Estimates from a network trained on simulations for known or invented materials (not simulated directly)

- FeSi₁₅H₁₄ in P3, #143: ML-DFT (r2SCAN) predicted energy band gap 1.43 eV
- Li₅Cd₄Al₂VS₁₂ in C2, #5: ML-DFT (r2SCAN) G-modulus 16.1 GPa